Fe$_{16}$MnSi$_{2}$ in No. 123 was studied in ML-GGA-PBEsol, where its resistivity at 300 K equals 41 μΩ cm. Ga2SeTe2 in P2 (at 300 K) was studied in ML-r²SCAN, where its isotopically pure lattice thermal conductivity equals 3 W/(m K). MgSi$_{2}$O$_{5}$ in No. 64 was studied in ML-HSE06, where its electronic permittivity equals 2.6. Ti$_{3}$Tc$_{12}$Hf$_{16}$AgO$_{48}$ in No. 1 was studied in ML-HSE06, where its estimated band gap equals 1.4 eV. A (010)-oriented surface of Pt$_{2}$Ca$_{3}$Sr$_{2}$ in No. 12 was studied in ML-RPBE, where its adsorption energy of OH by RPBE equals -2.0 eV. Within ML-r²SCAN, Y2(SeO3)3 in P-1 is found to have a hole mass of 5 m_e. Rb2GeF6 in Fm-3m was studied in ML-r²SCAN (remark: without LO-TO splitting), where its top optical phonon equals 610 cm⁻¹. LaMg(110) on BaNiF$_{6}$(11$\bar{2}$0) was studied in ML-r2SCAN+rVV10 with HSE06 band edges (remark: this method failed a lab check), where its electron barrier equals 0.4 eV. Within ML-r²SCAN, a (010)-oriented surface of Sc$_{2}$YNdO$_{6}$ in No. 26 (from the bulk band edges) (remark: 4f levels left out) is found to have an ionization potential of 5.8 eV. amorphous Hf59Zr30Ge11 oxynitride with 22% N was studied in ML-r2SCAN+rVV10 (remark: a learned potential made the glass), where its Young's modulus equals 146 GPa. Within ML-r2SCAN+rVV10, the HfSiS/MoSe$_{2}$ monolayer contact is found to have a unrelaxed work of separation of 0.3 J/m². the In$_{0.9375}$Ga$_{0.0625}$P–GaAs$_{0.4375}$Sb$_{0.5625}$ heterointerface (substrate: InP(001)) was studied in ML-HSE06 with spin–orbit coupling (remark: this method failed a lab check), where its electron barrier from the first layer into the second equals 0.2 eV. Within ML-BEEF-vdW, on RPBE's structures, a (100)-oriented surface of TaMo$_{3}$ in No. 223 is found to have an adsorption energy of CO by BEEF-vdW of -2.1 eV. Within ML-r²SCAN, ordered Hf$_{0.5}$Zr$_{0.5}$O$_{2}$ in No. 152 is found to have a static permittivity of 20. Within ML-r2SCAN+rVV10, a Bi$_{2}$Te$_{3}$(0001)/AlN(10$\bar{1}$0) stack (remark: this method failed a lab check) is found to have a work of separation of 0.5 J/m². A (101)-oriented surface of InMg$_{2}$AgS$_{4}$ in No. 121 (from the bulk band edges) was studied in ML-HSE06, where its ionization potential equals 6.7 eV.